crystal & space group & system & method & result \\
\hline
cubic strontium bismuth nitride (Sr$_3$BiN) & Pm$\bar{3}$m & vacancy-mediated strontium self-diffusion, ion charge: 2, path: the easiest & ML-HSE06 on a learned potential's paths & E$_m$ 0.76 eV \\
tetragonal thallium silver platinum sulfide (Tl$_2$Ag$_2$PtS$_4$) & I$\bar{4}$2m & - & ML-r2SCAN+rVV10 & effective mass of electrons 0.48 mₑ \\